Estimated by a model fitted to DFT

P63/mmc Zn(10-10)/P63/mmc Ru(10-11) interface by surrogate r2SCAN+rVV10 => work of separation per unit area 4.3 J/m2
Sc(0001) bonded to NiSi(011) by surrogate r2SCAN+rVV10 (remark: this method has passed no lab check, and failed one on pairs that react) => interface separation energy 4 J/m2
P4/mbm Hf3Si2(110)/Fd-3m NdPt2(111) interface by surrogate r2SCAN+rVV10 => work of separation per unit area 4.1 J/m2
Fm-3m NiSi2(111)/Fm-3m CdF2(111) interface by surrogate r2SCAN+rVV10 (remark: this method failed a lab check: work of separation) => work of separation per unit area 0.8 J/m2
Fm-3m Co2FeAl(111)/C2/m NbSb2(001) interface by surrogate r2SCAN+rVV10 => work of separation per unit area 4 J/m2
Os(0001) bonded to YOF(0001) by surrogate r2SCAN+rVV10 (remark: this method failed a lab check: a work of adhesion's change between two substrates) => interface separation energy 0.7 J/m2
P-3m1 Ti2O(10-10) on R-3m Al4C3(0001) by surrogate r2SCAN+rVV10 (remark: this method failed a lab check: work of separation) => work of separation per unit area 2.5 J/m2
Fd-3m YIr2(110)/Fm-3m ZrO2(110) interface by surrogate r2SCAN+rVV10 (remark: this method failed a lab check: work of separation) => work of separation per unit area 2.3 J/m2
Fm-3m NiSi2(110)/Fm-3m LaMg3(110) interface by surrogate r2SCAN+rVV10 => work of separation per unit area 2.5 J/m2
P42/mnm CrO2(100)/P-3m1 Pd3P2S8(0001) interface by surrogate r2SCAN+rVV10 (remark: this method failed a lab check: work of separation) => work of separation per unit area 0.5 J/m2
Pm-3n Nb3Pt(100) on Pna21 CdP2(100) by surrogate r2SCAN+rVV10 (remark: this method failed a lab check: work of separation) => work of separation per unit area 2.8 J/m2
P63/mcm Zr5Ge3(0001)/Fddd RuAl2(001) interface by surrogate r2SCAN+rVV10 (remark: this method failed a lab check: work of separation) => work of separation per unit area 2.8 J/m2